Properties predicted by machine learning for known or invented materials (not calculations).

When a EuSi2/H-terminated diamond (001) Schottky contact is calculated with ML-DFT-r2SCAN, the interface energy is 1.18 J/m².